{"compound": "Sn2GeS4(0 1 0) surface", "space_group": "P21/c", "system": "from the bulk band edges", "method": "ML-HSE06", "ionization potential (IP) [eV]": 5.91}
{"compound": "strontium vanadium tin oxide Sr2V2SnO8", "space_group": "C2/m", "system": "(3 1 -1) surface plane, from the bulk band edges", "method": "ML-r2SCAN+U", "ionization potential (IP) [eV]": 5.76}
{"compound": "C13H10F2N2O3(1 0 -1) surface", "space_group": "P-1", "system": "from the bulk band edges", "method": "ML-r2SCAN", "ionization potential (IP) [eV]": 5.63}
{"compound": "SrSnO3 (strontium stannate)", "space_group": "P21/m", "system": "(0 0 1) surface plane, from the bulk band edges", "method": "ML-HSE06", "ionization potential (IP) [eV]": 6.99}
{"compound": "C2AsP", "space_group": "P-4m2", "system": "(113) surface, from the bulk band edges", "method": "ML-HSE06", "ionization potential (IP) [eV]": 5.62}
{"compound": "C23H40N2O5(1 1 0) surface", "space_group": "P1", "system": "from the bulk band edges", "method": "ML-r2SCAN", "ionization potential (IP) [eV]": 5.53}
{"compound": "copper platinum fluoride CuPtF6", "space_group": "R-3", "system": "(0001) surface plane, from the bulk band edges", "method": "ML-HSE06", "ionization potential (IP) [eV]": 10.11}
{"compound": "NaZnF3 (sodium zinc fluoride)", "space_group": "P21/c", "system": "(0 0 1) surface plane, from the bulk band edges", "method": "ML-HSE06", "ionization potential (IP) [eV]": 8.78}
{"compound": "Ga4CO4(0 1 0) surface", "space_group": "Cmc21", "system": "from the bulk band edges", "method": "ML-HSE06", "ionization potential (IP) [eV]": 8.13}
{"compound": "Mg2SrTeO6(1 1 1) surface", "space_group": "C2/m", "system": "from the bulk band edges", "method": "ML-r2SCAN", "ionization potential (IP) [eV]": 6.83}
{"compound": "BaHfP2", "space_group": "I-42d", "system": "(112) surface, from the bulk band edges", "method": "ML-r2SCAN+rVV10", "ionization potential (IP) [eV]": 4.10}
{"compound": "Y3SbO3(1 1 1) surface", "space_group": "C2/m", "system": "from the bulk band edges", "method": "ML-r2SCAN", "ionization potential (IP) [eV]": 3.09}
{"compound": "MgAlNbWN4", "space_group": "Pmma", "system": "(001) surface, from the bulk band edges", "method": "ML-r2SCAN", "ionization potential (IP) [eV]": 3.35}
{"compound": "SrPO3F (strontium monofluorophosphate)", "space_group": "P21/c", "system": "(0 1 0) surface plane, from the bulk band edges", "method": "ML-HSE06", "ionization potential (IP) [eV]": 8.47}
{"compound": "intermetallic Ta2Ru3Sn2(0001) surface", "space_group": "R3m", "system": "from the bulk band edges", "method": "ML-HSE06", "ionization potential (IP) [eV]": 4.38}
{"compound": "tetragonal gadolinium molybdate(1 0 1) surface", "system": "from the bulk band edges", "method": "ML-r2SCAN+U", "ionization potential (IP) [eV]": 7.84}